{"compound": "AgMg2InSe4", "space_group": "#121", "system": "Tm incorporated on the Ag sublattice", "method": "ML-r2SCAN+rVV10 with HSE06 band edges", "remark": "further charges may be stable; 4f levels left out", "(0/+) level relative to the valence band maximum [eV]": 2.05}
{"compound": "Ba2CaSi2O7", "space_group": "C2/c", "system": "Ca on Ba's site", "method": "ML-r2SCAN with HSE06 band edges", "remark": "further charges may be stable", "(0/+) level relative to the valence band maximum [eV]": 0.91}
{"compound": "ZnSn2O5 (zinc tin oxide)", "space_group": "Cmcm, #63", "system": "Cl_{O}", "method": "ML-DFT-HSE06", "remark": "further charges may be stable", "(0/+) level relative to the valence band maximum [eV]": 2.73}
{"compound": "Bi2CdSe4", "space_group": "Fd-3m", "system": "Cd vacancy", "method": "ML-DFT-HSE06", "remark": "further charges may be stable", "(0/+) level relative to the valence band maximum [eV]": 0.26}
{"compound": "Cu2GaAlO4 (copper gallium aluminum oxide)", "space_group": "P-3m1, #164", "system": "Li_{i}", "method": "ML-DFT-HSE06", "remark": "further charges may be stable", "(0/+) level relative to the valence band maximum [eV]": 2.85}
{"compound": "ZrSnF6", "space_group": "P2/c", "system": "Sb on Sn's site", "method": "ML-r2SCAN+rVV10 with HSE06 band edges", "remark": "further charges may be stable", "(0/+) level relative to the valence band maximum [eV]": 3.44}
{"compound": "PtSi3Sn2", "space_group": "P1, #1", "system": "V_{Sn}", "method": "ML-DFT-HSE06", "remark": "further charges may be stable", "(0/+) level relative to the valence band maximum [eV]": 0.10}
{"compound": "AgScS2 (silver scandium sulfide)", "space_group": "P3m1, #156", "system": "Zr_{Sc}", "method": "ML-DD-RSH-CAM", "remark": "further charges may be stable", "(0/+) level relative to the valence band maximum [eV]": 2.18}
{"compound": "BrI2N3Sr6", "space_group": "P-3m1, #164", "system": "F_{I}", "method": "ML-DFT-HSE06", "remark": "further charges may be stable", "(0/+) level relative to the valence band maximum [eV]": 1.33}
{"compound": "Rb2AgAlSb2 (rubidium silver aluminum antimonide)", "space_group": "Ibam, #72", "system": "V_{Sb}", "method": "ML-DD-RSH-CAM", "remark": "further charges may be stable", "(0/+) level relative to the valence band maximum [eV]": 0.82}
{"compound": "stannite AZTS", "system": "Sn_{Ag}", "method": "ML-r2SCAN with HSE06 band edges", "remark": "further charges may be stable", "(0/+) level relative to the valence band maximum [eV]": 1.32}
{"compound": "KLaSiO4", "space_group": "P21/c", "system": "interstitial K", "method": "ML-DFT-HSE06", "remark": "further charges may be stable", "(0/+) level relative to the valence band maximum [eV]": 5.73}
{"compound": "PtGeSe", "space_group": "Pca21", "system": "Br on Se's site", "method": "ML-DFT-HSE06", "remark": "further charges may be stable", "(0/+) level relative to the valence band maximum [eV]": 0.80}
{"compound": "Ag2Bi4O7 (silver bismuth oxide)", "space_group": "Cc, #9", "system": "Bi_{i}", "method": "ML-DD-RSH-CAM", "remark": "further charges may be stable", "(0/+) level relative to the valence band maximum [eV]": 2.48}
{"compound": "LaLiNaScTe4", "space_group": "P-1, #2", "system": "La_{Sc}", "method": "ML-r2SCAN+rVV10 with HSE06 band edges", "remark": "further charges may be stable", "(0/+) level relative to the valence band maximum [eV]": 0.01}
{"compound": "Au3ScO6 (gold scandium oxide)", "space_group": "P-1, #2", "system": "F_{O}", "method": "ML-r2SCAN with HSE06 band edges", "remark": "further charges may be stable", "(0/+) level relative to the valence band maximum [eV]": 1.38}
{"compound": "Ta2Pt3Se8 (tantalum platinum selenide)", "space_group": "Pbam, #55", "system": "Mo_{Ta}", "method": "ML-DFT-HSE06", "remark": "further charges may be stable", "(0/+) level relative to the valence band maximum [eV]": 0.75}
{"compound": "Fe3VSe4 (iron vanadium selenide)", "space_group": "P-43m, #215", "system": "v_{Se}", "method": "ML-DFT-HSE06", "remark": "further charges may be stable", "(0/+) level relative to the valence band maximum [eV]": 0.57}
{"compound": "Y2Se3", "space_group": "Fddd", "system": "F on Se's site", "method": "ML-DFT-HSE06", "remark": "further charges may be stable", "(0/+) level relative to the valence band maximum [eV]": 2.05}
{"compound": "magnesium gallium oxide", "space_group": "Fd-3m, #227", "system": "Ga_{Mg}", "method": "ML-r2SCAN with HSE06 band edges", "remark": "further charges may be stable", "(0/+) level relative to the valence band maximum [eV]": 5.08}
{"compound": "Ca2Se4Si", "space_group": "Pnma, #62", "system": "Br_{Se}", "method": "ML-r2SCAN+rVV10 with HSE06 band edges", "remark": "further charges may be stable", "(0/+) level relative to the valence band maximum [eV]": 2.31}
{"compound": "BeMg5Se6Te2Zn2", "space_group": "P-1, #2", "system": "Se_{Zn}", "method": "ML-DD-RSH-CAM", "remark": "further charges may be stable", "(0/+) level relative to the valence band maximum [eV]": 0.93}
{"compound": "MgY2O4 (magnesium yttrium oxide)", "space_group": "Pnma, #62", "system": "V_{O}", "method": "ML-DD-RSH-CAM", "remark": "further charges may be stable", "(0/+) level relative to the valence band maximum [eV]": 5.35}
{"compound": "Ta4Co5As5 (tantalum cobalt arsenide)", "space_group": "I-4, #82", "system": "V_{Co}", "method": "ML-r2SCAN with HSE06 band edges", "remark": "further charges may be stable", "(0/+) level relative to the valence band maximum [eV]": 1.62}
{"compound": "keutschite (AgAsCu2S4)", "system": "O_{As}", "method": "ML-r2SCAN with HSE06 band edges", "remark": "further charges may be stable", "(0/+) level relative to the valence band maximum [eV]": 0.50}
{"compound": "CaLuCuSe3 (calcium lutetium copper selenide)", "space_group": "Cmcm, #63", "system": "H_{i}", "method": "ML-DD-RSH-CAM", "remark": "further charges may be stable", "(0/+) level relative to the valence band maximum [eV]": 1.35}
{"compound": "gallium(III) nitride", "space_group": "P6_3mc, #186", "system": "Cu_{i}", "method": "ML-r2SCAN with HSE06 band edges", "remark": "further charges may be stable", "(0/+) level relative to the valence band maximum [eV]": 3.18}
{"compound": "zinc tin nitride", "space_group": "Pna2_1, #33", "system": "V_{N}", "method": "ML-r2SCAN with HSE06 band edges", "remark": "further charges may be stable", "(0/+) level relative to the valence band maximum [eV]": 1.34}
{"compound": "titanium pyroarsenate", "space_group": "C2/c, #15", "system": "vanadium-for-Ti substitution", "method": "ML-DFT-HSE06", "remark": "further charges may be stable", "(0/+) level relative to the valence band maximum [eV]": 1.75}
{"compound": "ordered ZnSe0.5Te0.5", "space_group": "R3m, #160", "system": "Se_{i}", "method": "ML-DFT-HSE06", "remark": "further charges may be stable", "(0/+) level relative to the valence band maximum [eV]": 0.05}
{"compound": "GeTe4Zr", "space_group": "Cmc2_1, #36", "system": "F_{Te}", "method": "ML-r2SCAN+rVV10 with HSE06 band edges", "remark": "further charges may be stable", "(0/+) level relative to the valence band maximum [eV]": 0.67}
{"compound": "KN2O6Rb", "space_group": "C2/c, #15", "system": "V_{O}", "method": "ML-r2SCAN with HSE06 band edges", "remark": "further charges may be stable", "(0/+) level relative to the valence band maximum [eV]": 1.14}